# Values estimated by a neural network for materials that may not exist

* orthorhombic CoPb$_2$F$_6$ (Cmce): ML-r2SCAN+U volume 14.6 Å^3/atom
* hexagonal CrMg$_2$N (P6$_3$/mmc): ML-HSE06 volume 14.0 Å^3/atom